Estimated by a model fitted to DFT

estimated HSE06 predicts that the As_O-Sn_Si complex in α-quartz SiO2 has a binding energy of the complex formed via As_O(-1) + Sn_Si(0) → As_O–Sn_Si(-1) of 1.04 eV.